Machine-learning estimates for materials that may not exist.

When the (210) surface of Zr6Ir7Al16 (space group Fm-3m) is calculated with ML-r²SCAN, the adsorption energy of OOH by r2SCAN is 1.48 eV.